Estimated by a model fitted to DFT

Interstitial Cu next to interstitial Ga in beta-Ga2O3 [C2/m] was studied in ML-estimated HSE06 hybrid DFT, where its Eb (energy released on pairing) for neutral defects equals 1.21 eV.

Within ML-estimated HSE06 hybrid DFT, the (Ga_Si + N_Ge) complex in zincblende SiGe (ordered arrangement of the alloy atoms) is found to have an Eb (energy released on pairing) for neutral defects of 1.44 eV.

Within surrogate HSE06 hybrid DFT, Mg on Ge's site next to N on O's site in rutile GeO2 [P42/mnm] is found to have an Eb (energy released on pairing) for (Mg_Ge–N_O)^{+5} from Mg_Ge^{0} + N_O^{+5} of 3.41 eV.

Within estimated HSE06 hybrid DFT, the (Hf_Ga + F_i) complex in gallium arsenide is found to have an Eb (energy released on pairing) for neutral defects of 1.92 eV.

Within surrogate HSE06 hybrid DFT, the (Hf_Ti + Si_Ti) complex in rutile (titanium dioxide) is found to have an Eb (energy released on pairing) for (Hf_Ti–Si_Ti)^{+1} from Hf_Ti^{0} + Si_Ti^{+1} of 0 eV.

The (Sn_Si + Li_i) complex in beta-silicon nitride was studied in ML-HSE06 hybrid DFT, where its Eb (energy released on pairing) for neutral defects equals 1.04 eV.

The (Va_O + Cu_i) complex in tetragonal rutile tin dioxide was studied in ML-predicted HSE06 hybrid DFT, where its Eb (energy released on pairing) for Fermi level in the middle of the gap equals -0.45 eV.

The (Mg_Al + C_i) complex in aluminum nitride was studied in ML-predicted HSE06 hybrid DFT, where its Eb (energy released on pairing) for neutral defects equals 2.77 eV.